Estimated by a model fitted to DFT

crystal & functional & remark & W_sep [J/m²] \\
\hline
Pm-3m LaCd(110) covered by Fm-3m cobalt disilicide (111) & ML-r²SCAN+rVV10 & - & 2.71 \\
I4/mmm TiGa3(001) covered by Fd-3m SrPd2(100) & ML-r²SCAN+rVV10 & - & 2.86 \\
P63/mmc AuSn(10-11) on I4/mmm SnF4(001) & ML-r²SCAN+rVV10 & this method failed a lab check: work of separation & 0.41 \\
P63/mmc Os(10-11) on Fm-3m Pd(100) & ML-r²SCAN+rVV10 & - & 5.07 \\
Fm-3m Co2MnSn(100) on Pm-3m BaSnO3(100) & ML-r²SCAN+rVV10 & this method failed a lab check: work of separation & 3.09 \\
R-3m copper indium oxide (01-12) covered by P4_2/nmc zirconia(100) & ML-r²SCAN+rVV10 & - & 1.33 \\
Fd-3m carbon(111) covered by P6_3/mmc titanium(10-10) & ML-r²SCAN+rVV10 & this method failed a lab check: work of separation & 5.86 \\
Fm-3m potassium bromide (100) covered by P4/mmm Ba2Nb5O9(001) & ML-r²SCAN+rVV10 & this method failed a lab check: work of separation & 0.44 \\
P6_3mc cadmium bromide (0001) [4H polytype] covered by F-43m indium phosphide (111)B & ML-r²SCAN+rVV10 & - & 0.23 \\
I4/mcm Mo5Ge3(101) covered by C2/c Ta6S(001) & ML-r²SCAN+rVV10 & - & 4.96 \\
P6_3/mmc tungsten disulfide (0001) covered by P6_3/mmc yttrium fluorosulfide (0001) & ML-r²SCAN+rVV10 & - & 0.23 \\
Pm-3n trichromium silicide (111) covered by P6_3mc molybdenum mononitride (11-20) & ML-r²SCAN+rVV10 & - & 4.75 \\
P4/mcc tantalum tetratelluride (100) covered by P2_1/m tantalum triselenide (001) & ML-r²SCAN+rVV10 & - & 0.32 \\
Pmmn copper monotelluride (001) covered by P6_3/mmc trititanium aluminide (0001) & ML-r²SCAN+rVV10 & - & 1.84 \\
P6_3/mmc carbon(0001) covered by R-3m PdCoO2(0001) & ML-r²SCAN+rVV10 & - & 1.44 \\
P4_2/mnm magnesium bismuthate (110) covered by Fm-3m lead(110) & ML-r²SCAN+rVV10 & this method failed a lab check: work of separation & 2.88 \\
Fm-3m TbAs(100) on Pm-3m LaB6(111) & ML-r²SCAN+rVV10 & - & 1.08 \\
Pm-3m TmTl(111) on P-3m1 Rb2PtC2(11-20) & ML-r²SCAN+rVV10 & this method failed a lab check: work of separation & 1.41 \\
P-3m1 CaZn2As2(10-11) covered by P4mm lead titanate (100) & ML-r²SCAN+rVV10 & - & 1.15 \\
I4_1/a zirconium germanate (001) covered by P-3m1 zirconium ditelluride (0001) & ML-r²SCAN+rVV10 & this method failed a lab check: work of separation & 0.28 \\
P4_2/mnm molybdenum dioxide (100) covered by P2_1/m molybdenum ditelluride (001) & ML-r²SCAN+rVV10 & - & 0.32 \\
P-3m1 tin disulfide (0001) covered by I4/mmm La2BiO2(101) & ML-r²SCAN+rVV10 & this method failed a lab check: work of separation & 0.97 \\
Pb(111) on MgGa2O4(001) (spinel structure) & ML-r²SCAN+rVV10 & this method failed a lab check: a work of adhesion's change between two substrates & 0.41 \\
Cr(110) on RhSi(110) (FeSi structure) & ML-r²SCAN+rVV10 & this method has passed no lab check, and failed one on pairs that react & 3.67 \\